At the ML-r2SCAN+rVV10 level, P42/n Zr3Ge(100) on P42/mnm MoO2(100), fit 2 (remark: this method failed a lab check) shows a work of separation of 3.77 J/m².
At the ML-r2SCAN+rVV10 level, chalcopyrite CuBS₂(110) covered by hexagonal lanthanum(0001) (remark: this method failed a lab check) shows a work of separation of 2.05 J/m².